formula, symmetry, theory, distance to the next valence band [eV]
Ga2 S4 Sb1, No. 87, ML-r²SCAN+rVV10, 0.55
RbSn, I41/acd, ML-r2SCAN, 0.05
NaBa3Sm3Ge6O20, Ama2, ML-r2SCAN, 0.00
Ge1 Ru1 S1, No. 31, ML-r2SCAN, 0.01